Hf2OsBi in P4/mmm; ML-r2SCAN; imaginary part of the interband dielectric function at 1 eV 23.0
Sr2YTiO6 in Fm-3m; ML-r2SCAN; imaginary part of the interband dielectric function at 1 eV 0.436
Au10Al2Bi in Fmmm; ML-r2SCAN; imaginary part of the interband dielectric function at 1 eV 60
Sc2NiRh3 in R-3m; ML-r2SCAN; imaginary part of the interband dielectric function at 1 eV 57
Ti3Ni2Rh2Ge4 in Immm; ML-r2SCAN; imaginary part of the interband dielectric function at 1 eV 31.6
Al2CuPd2Rh9 in P21/m; ML-r2SCAN; imaginary part of the interband dielectric function at 1 eV 78
GaRe4RhAu12 in Immm; ML-r2SCAN; imaginary part of the interband dielectric function at 1 eV 46.9
Ni8Ga2As in Pbca; ML-r2SCAN; imaginary part of the interband dielectric function at 1 eV 48.9